# Values estimated by a neural network for materials that may not exist

ML-DFT-r2SCAN run on La5Ge4 (P41212) finished: states at the Fermi level = 0.594 per eV per atom
ML-r2SCAN+rVV10 shifted to the HSE06 gap run on Sr8RhAs5 (Cm) finished: efficiency of an ideal solar cell 0.5 μm thick by direct absorption = 27.6 %
ML-r2SCAN+rVV10 run on C₈H₁₈N₂Ca (P1̄) finished: Poisson ratio = 0.292
ML-DFT-r2SCAN run on Cr₆DyGe₆ (P6/mmm) finished: interband ε2 (5 eV) = 14.5
ML-DFT-r2SCAN run on Al₅Cr₄Rh (P4/mmm) finished: elastic constant (C33) = 175 GPa
ML-DFT-r2SCAN run on MnCo3Al4 (I4/mmm) finished: net magnetic moment = 0.060 μB per atom
ML-DFT-r2SCAN run on L21 SnZrPd₂ finished: interband ε2 (1 eV) = 17.2
ML-r2SCAN and r2SCAN+rVV10 run on KCaHg2Sb4F19 (Cm) finished: reflectance below the gap = 0.0560
ML-DFT-r2SCAN run on ZnCuTi₄ (P4/mmm) finished: interband ε2 (0.75 eV) = 36.4
ML-DFT-r2SCAN run on Y3Ta2C4 (C2/m) finished: reflectance (550 nm) = 38.6 %
ML-DFT-r2SCAN run on Zn₃Ni₄Mn (R3) finished: resistivity times mean free path along worst axis = 14.7 ×10⁻¹⁶ Ω m²
ML-DFT-r2SCAN run on Be₁₄TaCa₇Sb₇N₉ (P4/mmm) finished: isochoric specific heat at 298 K = 0.458 J/(g K)
ML-DFT-r2SCAN run on AlCe₃Ba₂ (R3̄m) finished: mean interband ε2 from 800 to 2500 nm = 44.2
ML-r2SCAN+rVV10 run on CIr₃ (Pm3̄m) finished: net magnetic moment = 0.000 μB per atom
ML-DFT-r2SCAN run on TiTaSbC₂ (C2/m) finished: resistivity times mean free path along best axis = 12.7 ×10⁻¹⁶ Ω m²
ML-DFT-r2SCAN run on Au₂Pt₆Cd₄ZrHf₃ (C2/m) finished: highest phonon frequency = 207 cm-1
ML-PBEsol+U run on Li14Eu7Al4Ge7As2O39 (R3m) finished: elastic constant (C33) = 193 GPa
ML-DFT-r2SCAN run on GaNi₃La₂Si₄ (P4̄m2) finished: elastic constant (C13) = 91 GPa
ML-DFT-r2SCAN run on V₂HfCaO₈ (I4̄m2) finished: strongest infrared line = 766 cm-1
ML-DFT-r2SCAN run on Al₄NiTm(131) surface (Cmcm) finished: tensile surface stress averaged over directions = 1.53 N/m
ML-r2SCAN+rVV10 run on SnMgCu₂Te₂Se₂ (Fmm2) finished: vibrational free energy (298 K) = -42 meV/atom
ML-DFT-r2SCAN run on CoCu₆GeS₈ (F4̄3m) finished: hydrostatic bulk modulus = 86 GPa
ML-r2SCAN+rVV10 shifted to the HSE06 gap run on Fr2CuCl7 (I4/mmm) finished: refractive index at long wavelengths = 2.32
ML-r2SCAN+rVV10 run on ZnSr₃Se₄ (P4̄3m) finished: cohesive energy = 3.99 eV/atom